Rough figures, taken from calculations and perturbed at random.

Within the approximate hybrid DFT (HSE06) approximation, the pairing energy (energy cost of separating the pair) for E_F at midgap for Al on Hf's site next to Sr on Hf's site in HfZrO4 (Pc, an ordered alloy) takes the value 0.18 eV.
When C on N's site next to Zr on Al's site in wurtzite AlN (P63mc) is treated with approximate DFT (r2SCAN), the pairing energy (energy cost of separating the pair) for C_N^{1-} + Zr_Al^{0} -> (C_N-Zr_Al)^{1-} is 0.19 eV.
Method: approximate hybrid DFT (HSE06); property: pairing energy (energy cost of separating the pair) for C_O^{2-} + Ge_Al^{1-} -> (C_O-Ge_Al)^{3-}; structure: a defect pair of a substitutional C impurity at the O site and a substitutional Ge impurity at the Al site in α-aluminum(III) oxide (remark: C_O–Ge_Al(-3) has rearranged away from the named sites); value: 0.56 eV.
Note that the approximate hybrid DFT (HSE06) pairing energy (energy cost of separating the pair) for Mg_Hf^{1-} + Si_Hf^{1+} -> (Mg_Hf-Si_Hf)^{0} for a defect pair of a substitutional Mg impurity at the Hf site and a substitutional Si impurity at the Hf site in monoclinic hafnium zirconate (HfZrO4) (Pc, #7, ordered alloy) (remark: the host may rearrange around Mg_Hf–Si_Hf(0)) is 1.92 eV.
Evaluating the pairing energy (energy cost of separating the pair) for Be_Ga^{1-} + C_O^{1-} -> (Be_Ga-C_O)^{2-} for a defect pair of a substitutional Be impurity at the Ga site and a substitutional C impurity at the O site in beta-gallium sesquioxide with approximate DFT (r2SCAN) gives -1.30 eV.
In the case of a defect pair of a substitutional N impurity at the O site and a substitutional Si impurity at the Ge site in tetragonal germanium(IV) oxide, the pairing energy (energy cost of separating the pair) for N_O^{0} + Si_Ge^{0} -> (N_O-Si_Ge)^{0} from approximate DFT (r2SCAN) is 0.11 eV.
For the pairing energy (energy cost of separating the pair) for Hf_Al^{1+} + V_N^{1-} -> (Hf_Al-V_N)^{0} of a defect pair of a substitutional Hf impurity at the Al site and a N monovacancy in 2H-aluminium nitride, approximate PBE0 yields about 2.8 eV.
Result for a defect pair of a substitutional As impurity at the Si site and an O interstitial defect in zinc-blende SiGe (ordered alloy) (remark: As_Si–O_i(+1) can rearrange into a lower defect), approximate hybrid DFT (HSE06) level, pairing energy (energy cost of separating the pair) for As_Si^{1+} + O_i^{0} -> (As_Si-O_i)^{1+}: about 0.05 eV.
[approximate hybrid DFT (HSE06)] The pairing energy (energy cost of separating the pair) for E_F at the VBM for a defect pair of a substitutional F impurity at the O site and a substitutional Ga impurity at the Zn site in wurtzite zinc monoxide (P6_3mc, #186) is about -1.09 eV.
For the pairing energy (energy cost of separating the pair) for E_F at midgap for a defect pair of a substitutional Si impurity at the Al site and an Al monovacancy in θ-aluminum(III) oxide (C2/m, #12) (remark: v_Al(-3) may not be converged), the approximate hybrid DFT (HSE06) value is about 1.7 eV.
We consider a defect pair of a substitutional Li impurity at the Al site and a substitutional Si impurity at the Al site in wurtzite aluminium nitride, for which the approximate PBE0 pairing energy (energy cost of separating the pair) for Li_Al^{2-} + Si_Al^{1+} -> (Li_Al-Si_Al)^{1-} is about 0.95 eV.
For a system consisting of a defect pair of a substitutional Sn atom and a C interstitial defect in diamond cubic elemental silicon (Fd-3m, #227), the approximate hybrid DFT (HSE06) pairing energy (energy cost of separating the pair) for Sn_Si^{0} + C_i^{0} -> (Sn_Si-C_i)^{0} is 0.17 eV.
